Crystal & Space group & System & Functional & Remark & Result \\
\hline
RhZr7O16 & P1, #1 & (010) slab & ML-r²SCAN & - & γ_surf 1.33 J/m^2 \\
interface of Ba0.5Sr0.5Sn0.5Ti0.5O3 with K0.5Ag0.5NbO3, pseudomorphic on KTa0.25Nb0.75O3(001) & - & - & an ML model of a dielectric-dependent hybrid + spin-orbit coupling & this method failed a lab check & barrier height for holes going from the first layer to the second layer -0.61 eV \\
Sn18H14Se3 & P-1, #2 & - & ML-r²SCAN+rVV10 & - & hole effective mass mh* 0.63 m₀ \\
CsMg4(BO3)3 & P2/c, #13 & - & ML-DD-r²SCANH with spin-orbit coupling & - & estimated E_gap 8.51 eV \\
interface of Na0.5Ag0.5NbO3 with PbZr0.25Ge0.75O3, pseudomorphic on NaNb0.75Sb0.25O3(001) & - & - & an ML model of a dielectric-dependent hybrid + spin-orbit coupling & this method failed a lab check & barrier height for holes going from the first layer to the second layer -0.03 eV \\
non-crystalline germanium-tellurium-selenium (13 at.% Ge, 47 at.% Te and 40 at.% Se) & - & - & ML-r²SCAN+rVV10 & a learned potential made the glass & ΔE_form 0.01 eV/atom \\
Ac2MgTiS6 & P21/c, #14 & (012) slab & ML-r²SCAN+rVV10 & - & γ_surf 0.83 J/m^2 \\
K3As2Te4 & C2/c, #15 & Te_i diffusion, path: the easiest & ML-r²SCAN+rVV10 on a learned potential's paths & - & migration barrier Em 0.40 eV \\
AlFe/a-Al2O3 interface & - & - & ML-r²SCAN & a learned potential made the glass & unrelaxed work of separation 1.60 J/m^2 \\
amorphous hafnium-germanium-arsenic (66 at.% Hf, 28 at.% Ge and 6 at.% As) & - & - & ML-r²SCAN+rVV10 & a learned potential made the glass & ΔE_form -0.50 eV/atom \\
Sc3In/c-BN(001) Schottky contact & - & - & ML-r²SCAN with HSE06 band edges & this method failed a lab check & n-SBH 3.11 eV \\
Cu & - & (111) slab & ML-RPBE & - & Ead of N using RPBE 1.49 eV \\
interface of InP with AlAsSb (Sb fraction 0.375), pseudomorphic on GaAs(001) & - & - & ML-HSE06 + spin-orbit coupling & this method failed a lab check & barrier height for electrons going from the first layer to the second layer 0.26 eV \\
Cu3Ga3O8 & P4332, #212 & - & ML-r²SCAN & - & bulk elastic modulus 185 GPa \\
Y6CoAs2 & Pnma & - & ML-r²SCAN & - & plasma frequency ωp 1.32 eV \\
CoGa2TeO8 & Cmmm, #65 & - & ML-r²SCAN+U & - & estimated E_gap 0.68 eV \\